Estimates, from a fitted model

Columns: ML-estimated compression modulus [GPa]; ML-estimated maximum zone-centre phonon frequency [cm⁻¹]; ML-estimated coefficient of thermal conductivity [W/(m K)]
PtPdS = 170, 386, 4.30
Mg0.29Fe0.71O = 150, 485, 6.1
Li2Ag3Ga2Br11 = 18, 330, 0.407
Ru6Sn6Fe3Sc = 160, 295, 4.71
AgZrNbSc = 100, 233, 19.2
P0.98As0.02 = 25, 494, 16.9
C3AlO = 100, 1636, 17.9
Eu2Sr3SO8 = 100, 810, 2.73
Sr12InH4C18 = 51, 2430, 2.77
Ge4Fe2O = 140, 463, 2.68
MnRuCoFe = 170, 266, 34.1
SnCo2B = 190, 566, 25.6
CeSi0.9Ge0.1 (Pnma) = 70, 332, 1.93
Mn6BiSb3O3 = 53, 392, 3.45
Na3VO4 = 47, 860, 2.62
PbNi3Mg4O9 = 160, 630, 4.03